Surrogate-model predictions

At the ML-predicted r2SCAN level, the +1 state of interstitial Ta atoms in SiC (4H) shows an activation energy for migration of 2.41 eV.